Machine-learning estimates, not calculations

film of RuAl (100) (Pm-3m) on Sb2Te3 (0001) (R-3m) by ML-predicted r²SCAN+rVV10 (remark: this method failed a lab check: work of separation) -> work of separation 3 J m-2
P6/mmm ZrB2(0001) on Imm2 Cu2GeTe3(121) by ML-predicted r²SCAN+rVV10 -> work of separation 2.83 J m-2
film of RuO2 (100) (P4_2/mnm) on GaN (100) (F-43m) by ML-predicted r²SCAN+rVV10 (remark: this method failed a lab check: work of separation) -> work of separation 3.95 J m-2
film of Ca (111) (Fm-3m) on NiSi (001) (Pnma) by ML-predicted r²SCAN+rVV10 -> work of separation 2.36 J m-2
film of TiAl (001) (P4/mmm) on RbNdSe2 (10-14) (R-3m) by ML-predicted r²SCAN+rVV10 (remark: this method failed a lab check: work of separation) -> work of separation 1.51 J m-2
film of SrGa4 (112) (I4/mmm) on CdS (110) (F-43m) by ML-predicted r²SCAN+rVV10 (remark: this method failed a lab check: work of separation) -> work of separation 0.98 J m-2
film of Cu3Sn (001) (Pmmn) on V3B2 (110) (P4/mbm) by ML-predicted r²SCAN+rVV10 -> work of separation 3.64 J m-2
P4/mbm Mo3B2(100) on R-3m LiCoO2(10-14) by ML-predicted r²SCAN+rVV10 (remark: this method failed a lab check: work of separation) -> work of separation 2.67 J m-2
film of Si3Ge (110) (P-4m2) [diamond structure (100)] on SiGe (110) (F-43m) by ML-predicted r²SCAN+rVV10 -> work of separation 2.2 J m-2
film of PtSe2 (0001) (P-3m1) on YPd3 (111) (Pm-3m) by ML-predicted r²SCAN+rVV10 -> work of separation 1.55 J m-2
film of Ni2Ge (101) (Pnma) on Hf2N2S (01-11) (P-3m1) by ML-predicted r²SCAN+rVV10 (remark: this method failed a lab check: work of separation) -> work of separation 1.58 J m-2
Y (0001) coating on scheelite-type PbWO4 (101) by ML-predicted r²SCAN+rVV10 (remark: this method failed a lab check: a work of adhesion's change between two substrates) -> work of separation 2.09 J m-2